Surrogate-model predictions

ML-estimated r2SCAN+rVV10 run on tetragonal ZnGeAs2(100) with a tetragonal NdOCl(001) overlayer finished: work of separation = 0.4 J/m²
ML-estimated r2SCAN+rVV10 run on HfO2(110) [Pca2_1] with a cubic YNi2(110) overlayer (remark: this method failed a lab check: work of separation) finished: work of separation = 2.6 J/m²
ML-estimated r2SCAN+rVV10 run on Ni(001) in contact with Sn-terminated CaSnO3(010) (remark: this method failed a lab check: a work of adhesion's change between two substrates) finished: work of separation = 2.4 J/m²
ML-estimated r2SCAN+rVV10 run on hexagonal Co(0001) with a cubic Co2MnGa(100) overlayer finished: work of separation = 4.9 J/m²
ML-estimated r2SCAN+rVV10 run on monoclinic Nb2O5(100) with a cubic LaPt2(111) overlayer (remark: this method failed a lab check: work of separation) finished: work of separation = 2.1 J/m²
ML-estimated r2SCAN+rVV10 run on P-3m1 SiTe2(0001) on I4/mmm Pt2Si(100) finished: work of separation = 1 J/m²
ML-estimated r2SCAN+rVV10 run on cubic AlSb(111)B with a hexagonal Ni3N(0001) overlayer (remark: this method failed a lab check: work of separation) finished: work of separation = 2.9 J/m²
ML-estimated r2SCAN+rVV10 run on orthorhombic MgB4(101) with a cubic RuAl(110) overlayer (remark: this method failed a lab check: work of separation) finished: work of separation = 2.8 J/m²
ML-estimated r2SCAN+rVV10 run on Pm-3m LiTl(111) on Pm-3m YZn(110) finished: work of separation = 1.6 J/m²
ML-estimated r2SCAN+rVV10 run on cubic Sc4C3(100) with a cubic Yb(100) overlayer (remark: this method failed a lab check: work of separation) finished: work of separation = 1.9 J/m²
ML-estimated r2SCAN+rVV10 run on hexagonal Lu(0001) with a cubic Nb(111) overlayer finished: work of separation = 3.3 J/m²
ML-estimated r2SCAN+rVV10 run on cubic ThO2(111) with a hexagonal GaS(0001) overlayer finished: work of separation = 0.4 J/m²
ML-estimated r2SCAN+rVV10 run on monoclinic BiO2(100) with a monoclinic Pt3Si(10-1) overlayer (remark: this method failed a lab check: work of separation) finished: work of separation = 1.6 J/m²
ML-estimated r2SCAN+rVV10 run on monoclinic Ba2ZnO3(001) with a cubic BaZrO3(100) overlayer finished: work of separation = 1.6 J/m²
ML-estimated r2SCAN+rVV10 run on Ga(010) in contact with YTaO4(010) (remark: this method failed a lab check: a work of adhesion's change between two substrates) finished: work of separation = 0.7 J/m²
ML-estimated r2SCAN+rVV10 run on tetragonal InGaP2(100) [zincblende (110)] with a cubic InP(100) overlayer finished: work of separation = 1.5 J/m²
ML-estimated r2SCAN+rVV10 run on P63/mmc Ru(0001) on P21/m ZrSe3(001) (remark: this method failed a lab check: work of separation) finished: work of separation = 1.8 J/m²
ML-estimated r2SCAN+rVV10 run on Al(001) on TaN-ended Ta2N(10−11) (ε-Fe2N structure) (remark: this method has passed no lab check, and failed one on pairs that react) finished: work of separation = 2.4 J/m²
ML-estimated r2SCAN+rVV10 run on tetragonal SnO2(110) with a rhombohedral NiS(02-21) overlayer (remark: this method failed a lab check: work of separation) finished: work of separation = 0.9 J/m²
ML-estimated r2SCAN+rVV10 run on cubic K2Te(111) with a cubic Ge(110) overlayer finished: work of separation = 0.3 J/m²
ML-estimated r2SCAN+rVV10 run on cubic ScNiSb(110) with a cubic ScNiBi(110) overlayer finished: work of separation = 3.2 J/m²
ML-estimated r2SCAN+rVV10 run on cubic BAs(110) with a cubic CaF2(110) overlayer finished: work of separation = 0.3 J/m²
ML-estimated r2SCAN+rVV10 run on tetragonal PtS(110) with a trigonal Sc2C(01-11) overlayer (remark: this method failed a lab check: work of separation) finished: work of separation = 3.1 J/m²
ML-estimated r2SCAN+rVV10 run on hexagonal Ru(10-10) with an orthorhombic NiGe(001) overlayer finished: work of separation = 3.7 J/m²
ML-estimated r2SCAN+rVV10 run on cubic Nb3Sn(111) with a tetragonal Mn2Au(103) overlayer finished: work of separation = 2.9 J/m²
ML-estimated r2SCAN+rVV10 run on La(001) in contact with VC(001) (remark: this method has passed no lab check, and failed one on pairs that react) finished: work of separation = 2.3 J/m²
ML-estimated r2SCAN+rVV10 run on cubic InAs(100) with a hexagonal PtSb(10-11) overlayer (remark: this method failed a lab check: work of separation) finished: work of separation = 1.4 J/m²
ML-estimated r2SCAN+rVV10 run on rhombohedral MoB2(10-14) with a cubic Fe4N(100) overlayer finished: work of separation = 4.8 J/m²
ML-estimated r2SCAN+rVV10 run on Pm-3m Pd3Sn(100) on P63mc KSnAs(10-10) (remark: this method failed a lab check: work of separation) finished: work of separation = 1.9 J/m²
ML-estimated r2SCAN+rVV10 run on orthorhombic InBr(010) with a rhombohedral MoS2(0001) overlayer finished: work of separation = 0.3 J/m²
ML-estimated r2SCAN+rVV10 run on orthorhombic SrSnO3(010) with a tetragonal Si3Ge(110) [diamond structure (100)] overlayer finished: work of separation = 2.7 J/m²
ML-estimated r2SCAN+rVV10 run on Fm-3m VN(100) on Pnma Co2Si(001) finished: work of separation = 2.5 J/m²